Estimated by a model fitted to DFT

Q: What does ML-predicted r²SCAN+rVV10 give for vanadium aluminum carbide (0001) with a lanthanum dihydride (110) overlayer?
A: The work of separation per unit area is 1.52 J/m².

Q: What does ML-predicted r²SCAN+rVV10 give for dinickel silicide (100) with a tin(110) overlayer?
A: The work of separation per unit area is 2.73 J/m².

Task: estimate the ML-predicted r²SCAN+rVV10 result for neodymium oxysulfide (0001) with an InGaN2(110) [wurtzite (10-10)] overlayer.
Answer: work of separation per unit area 1.22 J/m²

Q: What does ML-predicted r²SCAN+rVV10 give for rubidium oxide (100) with a lanthanum niobate (110) overlayer?
A: The work of separation per unit area is 1.3 J/m².

Q: What does ML-predicted r²SCAN+rVV10 give for titanium dioxide (110) [P42/mnm] with a Sr2PdO3(001) overlayer?
A: The work of separation per unit area is 0.72 J/m².

Q: What does ML-predicted r²SCAN+rVV10 give for P6/mmm SrPd5(0001) on C2/m MnPS3(001) (remark: this method failed a lab check: work of separation)?
A: The work of separation per unit area is 1.3 J/m².

Q: What does ML-predicted r²SCAN+rVV10 give for PtIn2(111) with a Zr3AlN(001) overlayer?
A: The work of separation per unit area is 2.22 J/m².

Task: estimate the ML-predicted r²SCAN+rVV10 result for magnesium selenide (100) with a Zr3Te(110) overlayer (remark: this method failed a lab check: work of separation).
Answer: work of separation per unit area 1.73 J/m²

Q: What does ML-predicted r²SCAN+rVV10 give for dimolybdenum nitride (001) with an YCu5(0001) overlayer?
A: The work of separation per unit area is 3.21 J/m².

Q: What does ML-predicted r²SCAN+rVV10 give for Cr5B3(001) with a Nb3Pt(100) overlayer?
A: The work of separation per unit area is 5.85 J/m².

Q: What does ML-predicted r²SCAN+rVV10 give for VTc(110) with a zirconium dihydride (112) overlayer?
A: The work of separation per unit area is 3.1 J/m².

Task: estimate the ML-predicted r²SCAN+rVV10 result for silicon diselenide (100) with an AuSn4(001) overlayer (remark: this method failed a lab check: work of separation).
Answer: work of separation per unit area 0.24 J/m²

Task: estimate the ML-predicted r²SCAN+rVV10 result for platinum(111) with a pentatantalum trisilicide (110) overlayer.
Answer: work of separation per unit area 5.6 J/m²

Task: estimate the ML-predicted r²SCAN+rVV10 result for copper indium diselenide (110) with a palladium diarsenide (100) overlayer (remark: this method failed a lab check: work of separation).
Answer: work of separation per unit area 0.87 J/m²

Q: What does ML-predicted r²SCAN+rVV10 give for P63/mmc Ru(0001) on Pnma PdSi(011)?
A: The work of separation per unit area is 3.75 J/m².

Q: What does ML-predicted r²SCAN+rVV10 give for Ta3Al2C(100) with a thallium(0001) overlayer?
A: The work of separation per unit area is 1.9 J/m².

Q: What does ML-predicted r²SCAN+rVV10 give for BaMg2P2(10-11) with a phosphorus(010) overlayer?
A: The work of separation per unit area is 0.52 J/m².

Q: What does ML-predicted r²SCAN+rVV10 give for zinc(0001) with a Ti5Si4(100) overlayer?
A: The work of separation per unit area is 2.48 J/m².

Q: What does ML-predicted r²SCAN+rVV10 give for the copper(111)/tetragonal zirconia-structured zirconia(001) interface (remark: this method failed a lab check: a work of adhesion's change between two substrates)?
A: The interface separation energy is 0.86 J/m².

Q: What does ML-predicted r²SCAN+rVV10 give for zinc fluoride (100) with a lanthanum bismuthide (100) overlayer (remark: this method failed a lab check: work of separation)?
A: The work of separation per unit area is 1.09 J/m².

Q: What does ML-predicted r²SCAN+rVV10 give for ruthenium diboride (110) with a zirconium disilicide (021) overlayer?
A: The work of separation per unit area is 2.78 J/m².

Task: estimate the ML-predicted r²SCAN+rVV10 result for gold(110) with an yttrium monosilicide (010) overlayer.
Answer: work of separation per unit area 3.16 J/m²

Q: What does ML-predicted r²SCAN+rVV10 give for bismuth oxyfluoride (001) with a Ti3AlN(100) overlayer (remark: this method failed a lab check: work of separation)?
A: The work of separation per unit area is 1.15 J/m².

Q: What does ML-predicted r²SCAN+rVV10 give for erbium(10-10) with an YCu5(10-10) overlayer?
A: The work of separation per unit area is 3.05 J/m².